Estimates, from a fitted model

ML-estimated bandgap [eV]:
Zn0.3Sr0.7H2C2BrN3 is 4.36
NbZrDyO6 (Pnma, orthorhombic) is 4.06
Zn1.7Mg1.3P2 is 1.66
Zn0.02Cd0.98Se is 1.74
O0.7S0.3 is 4.14
AlZn2AuTe4 is 1.59
SrTlInO4 is 2.40
Sb2Sr3 is 1.20
CsZr0.1W1.9O6 is 3.14
Sr2.94Ca0.06Ga2O6 (Pa-3, cubic) is 4.42
Cs4Sr2TeGe2Se10 is 1.97
CdPrSeO is 2.20
CdNa12Cs2Ge5S18 is 3.01
Sn0.5Ge0.5O (P63/mmc, hexagonal) is 1.66
Sr3PAs is 1.35
Cd0.75In2.1Ag0.14Li0.06Te4 is 0.96
Na3B5H2O10 is 5.89
Y0.98Cr0.02ZnAsO is 1.75
Sr0.205Pb0.295TaO3 is 3.71
PbBr0.3Cl1.7 is 4.15
Al0.32Ga0.68As is 1.85
Zn9Na7AsSe14 is 2.23
GeHf2O6 is 5.56
CaCs2P4O12 is 7.50